# Machine-learning estimates

With ML-hybrid DFT (HSE06), we obtain for Cu2Sn3Bi6P [P3m1] an estimated energy gap of 0.0 eV.
Calculations on ZnTlKSiTe4(11-2) surface [C2/c] with ML-DFT (r2SCAN) yield a specific surface energy of 0.2 J/m2.
With ML-r²SCAN on a learned potential's paths, we obtain for Ra vacancy (V_Ra) diffusion in Bi2Ra2O5 [P2_1/c] (ion charge: 2, path: the easiest) an E_mig of 1.1 eV.
Calculations on TiO2(101) (P4_2/mnm) grown on GeSb2Te4(0001) with ML-r²SCAN+rVV10 (remark: this method failed a lab check) yield a work of separation of 0.3 J/m2.
Calculations on Hf6ZnO13 [P-1] with ML-DFT (r2SCAN) yield an estimated energy gap of 4.4 eV.
Calculations on substitutional O on the S site (O_S) in Zn2CuSbS4 [I-42m] with ML-DD-RSH-CAM (remark: further charges may be stable) yield an acceptor ionization energy (0/−1) of 1.7 eV.
With ML-r²SCAN+rVV10 with HSE06 band edges, we obtain for CaCrO4(100) covered by Nb5Se4(100) (remark: this method failed a lab check) a Schottky barrier height for electrons of 0.3 eV.
With ML-DFT (r2SCAN), we obtain for Y8Si3SeS4 [R-3m] an incompressibility of 80 GPa.
Calculations on a neutral Ba vacancy (V_Ba) in TiBaN2 [Cmce] (Ba-rich limit) with ML-DFT (r2SCAN) yield a defect formation enthalpy ΔHf of 5.6 eV.
Calculations on Te12FeO20 [I-4m2] with ML-r²SCAN+U and HSE06 yield an ε∞ of 4.8.
With ML-DFT (r2SCAN), we obtain for the amorphous SiO2/HfO2 interface modified by an oxide layer of 50 at.% Dy and 50 at.% B on a cation basis (remark: a learned potential made the glass; this method failed a lab check; the HfO2 is largely crystalline) a threshold voltage shift ΔVth of -0.26 V.
With ML-PBEsol+SOC, we obtain for Hf7Ce2C2SeN8 [P4mm] a room-temperature resistivity of 42 μΩ·cm.
Calculations on the (001) surface of SrCaZn24Cr3Ge6 [P21] with ML-DFT (r2SCAN) yield a work function Φ of 3.8 eV.
Calculations on CuHgO2(11-1) surface [C2/m] (from the bulk band edges) with ML-DFT (r2SCAN) yield a valence band maximum below the vacuum level of 5.6 eV.
Calculations on a neutral Sr vacancy in Sr(NO3)2 [Fdd2] (Sr-rich) with ML-DFT (r2SCAN) yield a defect formation enthalpy ΔHf of 11.9 eV.
With ML-r²SCAN+rVV10, we obtain for amorphous Ge40Se44Te16 (remark: a learned potential made the glass) a ρ of 4.7 g/cm³.